{"compound": "ScRuGe₂ (scandium ruthenium germanide)", "space_group": "No. 4", "system": "(100)-oriented surface", "method": "ML-r2SCAN meta-GGA", "work function φ [eV]": 4.09}
{"compound": "Mg₃MnCo₈ intermetallic", "space_group": "No. 160", "system": "(011̄8)-oriented surface", "method": "ML-r2SCAN meta-GGA", "work function φ [eV]": 4.00}
{"compound": "CaPdCu", "space_group": "Pnma", "system": "(012) surface", "method": "ML-r2SCAN meta-GGA", "work function φ [eV]": 3.14}
{"compound": "Mn3Sr2", "space_group": "Pnma", "system": "(010) surface", "method": "ML-r2SCAN meta-GGA", "work function φ [eV]": 2.65}